ML-r2SCAN gives SnSeS (space group R3m) a me* of 0.40 m_e.
ML-HSE06 gives a Si_{P} center in orthorhombic ZnSnP14 (space group Pnma) (remark: further charges may be stable) an acceptor level (-1/0) above Ev of 0.61 eV.
ML-r²SCAN+rVV10 gives R-3c Ti2O3(01-12) on P4/mmm MnGa(001) (remark: this method failed a lab check) a work per unit area to separate the interface into two free surfaces of 2.21 J/m².
ML-r2SCAN gives rhombohedral Fr2InSbCl6 (space group R-3m) a B0 of 15.6 GPa.
ML-r²SCAN+rVV10 predicts that C14H12NiN8S2 (space group C2/c) has a B0 of 15.6 GPa.
ML-r2SCAN gives tetragonal Fe5Ga3 (space group I4/mcm) an orientation-averaged linear expansion coefficient α(300 K) of 14.5 ppm/K.
ML-r²SCAN+rVV10 predicts that monoclinic Ba2PdH4 (space group P21/c) has a predicted band gap of 1.64 eV.
ML-r²SCAN with HSE06's shift gives amorphous Hf88Zr12 oxynitride with 50% N (remark: a learned potential made the glass; this method failed a lab check) a predicted Tauc optical gap of 3.15 eV.
ML-r2SCAN gives orthorhombic Na6Mg3GaFe2F21 (space group Imma) a me* of 46 m_e.
ML-r2SCAN gives the (10-2) surface of Rb6Mn2Co3PbO12 (space group P1) an ionization potential of 2.74 eV.
ML-r²SCAN+rVV10 with HSE06 band edges predicts that the W5Si3 (101)/CaNb2O4 (011) interface (remark: this method failed a lab check) has a barrier height ΦBn of 1.68 eV.
ML-r²SCAN+U gives rhombohedral KCaAsO4 (space group R-3) (remark: without LO-TO splitting) a highest optical phonon frequency at Γ of 876 cm^-1.
ML-r²SCAN+rVV10 with HSE06 band edges gives the Tl (0001)–Y2Si2O7 (110) (thortveitite structure) interface a barrier height ΦBn of 2.32 eV.
ML-r2SCAN predicts that Cu5InSb (space group P4/mmm) has a shear modulus of 34.3 GPa.
ML-r2SCAN predicts that the (11-1) surface of TiO2 (space group P21/c) has an ionization potential of 7.44 eV.
ML-r2SCAN gives Mg2Zr3V2AuN2 (space group I-4m2) a predicted band gap of 0.00 eV.
ML-r²SCAN+rVV10 gives RbNaInAg4AsSe6 (space group P21/c) a shear modulus of 13.2 GPa.
ML-r²SCAN+rVV10 gives the RbCaF3 (100)/CoPt (101) interface (remark: this method failed a lab check) a work per unit area to separate the interface into two free surfaces of 0.77 J/m².
ML-r²SCAN+rVV10 gives tetragonal Rb2SrCaZnF8 (space group I4/mmm) a B0 of 68 GPa.
ML-r2SCAN gives the (230) surface of MgRu2Ir3 (space group Pmn21) a work function Φ of 4.75 eV.
ML-r2SCAN predicts that orthorhombic Rb4SiPtCl2F10 (space group Cmmm) has a hole effective mass mp* of 8.9 m_e.
ML-HSEsol gives tetragonal ordered Zn0.5Hg0.5Te (space group I-4m2) an electronic dielectric constant of 9.5.
ML-r2SCAN predicts that amorphous B0.76Mg0.24O1.38 (remark: a learned potential made the glass) has a total dielectric constant (electronic + ionic) of 5.11.
ML-r²SCAN+rVV10 gives triclinic Sb3S4 (space group P-1) a shear modulus of 9.5 GPa.
an ML model of a dielectric-dependent hybrid + SOC predicts that a β-Ga1.25Al0.75O3/β-Ga0.5Al1.5O3 heterostructure (substrate: β-Al0.5In0.25Ga1.25O3(010)) (remark: this method failed a lab check) has a valence-band offset (β-Al0.75Ga1.25O3 minus β-Al1.5Ga0.5O3) of 0.17 eV.
ML-r²SCAN with HSE06 band edges gives a N_{i} center in tetragonal CdCN2 (cadmium carbodiimide) (space group I-42d) (remark: further charges may be stable) a donor level (0/+1) above Ev of 0.99 eV.
ML-r²SCAN+rVV10 predicts that monoclinic ClHF4 (space group P21/c) (remark: without LO-TO splitting) has a highest optical phonon frequency at Γ of 2689 cm^-1.
ML-r²SCAN+rVV10 with HSE06 band edges predicts that the Ru (0001)/BeO (10-10) interface (remark: this method failed a lab check) has a barrier height ΦBn of 5.22 eV.
ML-r²SCAN+rVV10 gives tetragonal CaSn2Sb2 (space group I4/mmm) a predicted band gap of 0.00 eV.
ML-r²SCAN+rVV10 with HSE06 band edges gives monolayer PdS2 in contact with CuZn (110) (remark: this method failed a lab check) a barrier height ΦBn of 0.60 eV.
ML-r2SCAN predicts that a neutral V_{O} center in triclinic ordered Hf0.875Ti0.125O2 (space group P-1) (μ_O at the O-rich limit) has an E_f of 6.07 eV.
ML-HSE06 + SOC predicts that an In0.8125Al0.1875N/Ga0.1875Al0.8125N heterostructure (substrate: Al0.1875Ga0.8125N(0001)) (remark: this method failed a lab check) has a valence-band offset (Al0.1875In0.8125N minus Al0.8125Ga0.1875N) of 1.09 eV.